# Values estimated by a neural network for possibly hypothetical materials (not simulated directly)

the GaN(10$\bar{1}$0)/Au interface was studied in ML-r2SCAN with HSE06 band edges (remark: this method failed a lab check), where its n-SBH equals 1.38 eV.
the diamond(001)/YZn$_3$ interface was studied in ML-r2SCAN with HSE06 band edges (remark: this method failed a lab check), where its n-SBH equals 4.29 eV.
Within ML-r2SCAN with HSE06 band edges, the Si(111)/Co$_2$Si interface, with Ba segregation (remark: this method failed a lab check) is found to have an n-SBH of 0.32 eV.
the InAlAs$_2$(110)/Nb$_5$Si$_3$ interface was studied in ML-r2SCAN with HSE06 band edges (remark: this method failed a lab check), where its n-SBH equals 0.45 eV.